# Machine-learning estimates for materials that may not exist (not simulated directly)

- Sr₂Hf₅Mg₂ZnN₁₀ (space group Cmcm): ML-r²SCAN G-modulus 122 GPa
- amorphous Ti₀.₄₇La₀.₃₆Hf₀.₁₇O₁.₈₂: ML-r²SCAN (remark: a learned potential made the glass) static relative permittivity 24.5